Estimates, from a fitted model

compound | ML-estimated band gap energy [electronvolts]
Ga₁.₁₇Sb₀.₈₃Se₀.₀₀₆: 0.56
Ba3Cr3Ge6Si2O22: 3.18
LiMg₀.₉₅Zn₀.₀₅Bi: 0.39
Li₀.₀₃K₀.₉₇ZnN: 1.38
CsHoFeS₃: 1.35
Na₂Pb₂S₃O₁₂: 4.91
Zn₂GdInSe₅: 2.09
SrH₅B: 5.65
SmNbCa₂O₆ (Pnma): 3.95
K₂SnH₂.₂Cl₃.₈: 4.52
AsPb3Se4I: 1.20
Sr₁.₉Ca₀.₁NiTeO₆: 3.84
P₁.₈₆Cu₀.₈Ag₀.₂S₄: 1.90
Cs2SBr4I2: 1.92
ordered CdTe₀.₇₅S₀.₂₅: 1.47
Na₃YS₄: 2.64
ScBr₃ (scandium bromide) (C2/m): 3.99
Ce₂CdS₄: 2.22
Cd₂TaN₃: 1.94
Li₅InSe₄: 2.90
SrGa₂SiSe₆: 2.79
Bi₅Ni₃Se₁₀: 0.16
In₀.₉₄Ga₀.₀₆P: 1.44
Cd₀.₈₃₃₄Zn₀.₀₉₂₆Al₀.₀₆₆S₁.₀₀₈: 2.63
Li₂SiNiO₄: 4.60
S2SrO2: 3.68
SnSe₀.₉₇S₀.₀₃: 0.87
Cs2Zn6S7: 3.66
In₀.₀₀₀₁Si₀.₀₂₆Sn₀.₀₀₇₉Ge₀.₉₆₆: 0.70
Ag1.85Na0.15S: 1.14
Sr₃PBr₃: 2.87
Li₂Cr₂SnSe₆: 0.85